Machine-learning estimates for real and hypothetical materials (not calculations)

| formula | symmetry | method | ρ(300 K) [μΩ cm] |
|---|---|---|---|
| CoMoN3 | P4/m | ML-DFT (r2SCAN) | 55 |
| La3Zn2In | P4/mmm | ML-DFT (r2SCAN) | 80 |
| LaNi2Si2 | I4/mmm | ML-DFT (r2SCAN) | 25.6 |
| VNi3Pt3 | P6_3/m | ML-DFT (PBEsol) | 37.8 |
| Y2Al9Zn8 | R-3m | ML-DFT (r2SCAN) | 15.9 |
| NaAlGa6Si2Ni12 | R3m | ML-DFT (r2SCAN) | 16.7 |
| Mg4PdSn3 | P4/mmm | ML-DFT (r2SCAN) | 11.9 |
| SmMg3Bi | P4/nmm | ML-DFT (r2SCAN) | 27.8 |
| Mg2FeNiB2N2 | P31m | ML-DFT (r2SCAN) | 40.4 |
| VPdTl | P-62m | ML-DFT (r2SCAN) | 102 |
| Hf23N24 | R-3m | ML-DFT (r2SCAN) | 33.8 |
| Zr2CuBa3 | P-4m2 | ML-DFT (r2SCAN) | 86 |